Machine-learning estimates, not calculations

Task: estimate the surrogate r²SCAN+rVV10 result for the W(111) (Im-3m)/TmTl(110) (Pm-3m) interface.
Answer: work of separation 3.17 J/m²

Task: estimate the surrogate r²SCAN+rVV10 result for Fm-3m Rh2P(111) on Im-3m K(110).
Answer: work of separation 1.12 J/m²

Q: What does surrogate r²SCAN+rVV10 give for Pnma ZrGe(010) on Fd-3m LaNi2(110)?
A: The work of separation is 2.89 J/m².

Task: estimate the surrogate r²SCAN+rVV10 result for the Mo2GaC(0001) (P6_3/mmc)/Ti2GaC(0001) (P6_3/mmc) interface.
Answer: work of separation 5.82 J/m²

Task: estimate the surrogate r²SCAN+rVV10 result for the CuInSe2(101) (I-42d)/MgAl2C2(10-11) (P-3m1) interface.
Answer: work of separation 0.85 J/m²

Task: estimate the surrogate r²SCAN+rVV10 result for the YRh2(110) (Fd-3m)/BaZrO3(110) (Pm-3m) interface (remark: this method failed a lab check: work of separation).
Answer: work of separation 1.92 J/m²

Task: estimate the surrogate r²SCAN+rVV10 result for the Cu3Au(110) (Pm-3m)/Dy2O3(110) (Ia-3) interface (remark: this method failed a lab check: work of separation).
Answer: work of separation 1.62 J/m²

Task: estimate the surrogate r²SCAN+rVV10 result for the Co(100) (Fm-3m)/Ni3Se2(11-20) (R32) interface.
Answer: work of separation 3.24 J/m²

Task: estimate the surrogate r²SCAN+rVV10 result for the LaRu2(100) (Fd-3m)/Er(10-10) (P6_3/mmc) interface.
Answer: work of separation 3.41 J/m²

Task: estimate the surrogate r²SCAN+rVV10 result for Pm-3m TbZn(110) on P4/mmm TiAlN2(001) [rock salt (100)].
Answer: work of separation 2.27 J/m²

Task: estimate the surrogate r²SCAN+rVV10 result for Fd-3m YPt2(100) on Cmcm ZrSi2(001).
Answer: work of separation 3.05 J/m²

Task: estimate the surrogate r²SCAN+rVV10 result for the TiAl(110) (P4/mmm)/ScSi(001) (Cmcm) interface.
Answer: work of separation 2.39 J/m²

Task: estimate the surrogate r²SCAN+rVV10 result for the HfRu(111) (Pm-3m)/Mo(100) (Im-3m) interface.
Answer: work of separation 4.91 J/m²

Task: estimate the surrogate r²SCAN+rVV10 result for the TiSe(10-10) (P6_3/mmc)/NbIr3(100) (Pm-3m) interface.
Answer: work of separation 3.28 J/m²

Q: What does surrogate r²SCAN+rVV10 give for Fm-3m Xe(111) on P21/m PbTi3O7(100)?
A: The work of separation is 0.21 J/m².

Task: estimate the surrogate r²SCAN+rVV10 result for the SrSn(111) (Cmcm)/Ge(100) (Fd-3m) interface (remark: this method failed a lab check: work of separation).
Answer: work of separation 1.35 J/m²

Q: What does surrogate r²SCAN+rVV10 give for the RhSi(100) (P2_13)/Ba2ZnN2(001) (I4/mmm) interface (remark: this method failed a lab check: work of separation)?
A: The work of separation is 1.17 J/m².

Task: estimate the surrogate r²SCAN+rVV10 result for C2 Ni5Ge3(100) on R-3m CuInO2(01-12) (remark: this method failed a lab check: work of separation).
Answer: work of separation 1.75 J/m²

Q: What does surrogate r²SCAN+rVV10 give for the Fe(111) (Im-3m)/LiF(100) (Fm-3m) interface (remark: this method failed a lab check: work of separation)?
A: The work of separation is 0.39 J/m².

Q: What does surrogate r²SCAN+rVV10 give for Rh(111) on a SrF2(110) (fluorite structure) substrate (remark: this method failed a lab check: a work of adhesion's change between two substrates)?
A: The work of separation is 0.56 J/m².

Task: estimate the surrogate r²SCAN+rVV10 result for the Zr2Ni(101) (I4/mcm)/IrSi(101) (Pnma) interface.
Answer: work of separation 4.17 J/m²

Q: What does surrogate r²SCAN+rVV10 give for the Pd3Sn(111) (Pm-3m)/Ti2GaC(0001) (P6_3/mmc) interface?
A: The work of separation is 4.26 J/m².

Q: What does surrogate r²SCAN+rVV10 give for the NdOCl(001) (P4/nmm)/GeO2(100) (P4_2/mnm) interface?
A: The work of separation is 0.35 J/m².

Task: estimate the surrogate r²SCAN+rVV10 result for the PtSi(100) (Pnma)/Mo2N(001) (I4_1/amd) interface.
Answer: work of separation 3.21 J/m²